Machine-learning estimates, not calculations

Pm-3m HoRh(100) on P4/nbm BaAl2Te4(100) by ML-estimated r²SCAN+rVV10 (remark: this method failed a lab check: work of separation) -> interface separation energy 1.8 J m⁻²